ML estimates for materials that may not exist (not simulated directly):

[ML-G0W0 with spin-orbit coupling] Ba1 Hf1 S6 U1 (space group P-1, #2): estimated VBM–CBM gap = 2.18 eV
[ML-GW (G0W0 from r²SCAN)] O (space group Fd-3m, #227): estimated VBM–CBM gap = 6.83 eV